Neural-network predictions:

ML-r2SCAN+rVV10 run on Si26.7Zn9.9O63.4 glass (remark: a learned potential made the glass) finished: Young's modulus = 61 GPa
an ML model of a dielectric-dependent hybrid + spin-orbit coupling run on Ba0.5Pb0.5ZrO3/PbHf0.5Ti0.5O3 interface, (001) orientation, at the in-plane lattice constant of Sr0.5Pb0.5Ti0.75Ge0.25O3 (remark: this method failed a lab check) finished: hole barrier from the first layer into the second = -0.20 eV
ML-r2SCAN meta-GGA run on Sr2Co12Si7 (space group P-6) finished: bulk modulus = 151 GPa
ML-r2SCAN+rVV10 run on Cmcm CaSO4(010) on P63/mmc MoTe2(0001) (remark: this method failed a lab check) finished: work of separation = 0.28 J/m²
ML-r2SCAN+rVV10 on a learned potential's paths run on Cu2MnTe2 (space group R-3m), Mn vacancy hopping, ion charge: 2, path: the easiest finished: migration barrier = 0.87 eV
ML-r2SCAN meta-GGA run on MgBe2O3 (space group Imm2) (remark: without LO-TO splitting) finished: highest zone-center phonon frequency = 828 cm-1
ML-r2SCAN+rVV10 run on SbIrCl2O2 (space group P4/nmm), (001) surface finished: ionization energy = 5.46 eV
ML-r2SCAN meta-GGA run on Cu2TiO3 (space group Cmcm) finished: formation energy = -1.81 eV/atom